Surrogate-model predictions for materials that may not exist (not calculations).

ZnCr₂O₇ (zinc dichromate) in P1̄, no. 2; ML-DFT-HSE06; estimated smallest direct band-gap energy E_g,dir 3.73 eV
Sr₂LaPaP₄ in P2/m, no. 10; ML-DFT-HSE06; estimated smallest direct band-gap energy E_g,dir 0.90 eV
Al₂ZrBr₈ in C2/c, no. 15; ML-r2SCAN+U+rVV10; estimated smallest direct band-gap energy E_g,dir 1.79 eV
NiPt₂O₃ in Cccm, no. 66; ML-r2SCAN+U; estimated smallest direct band-gap energy E_g,dir 0.58 eV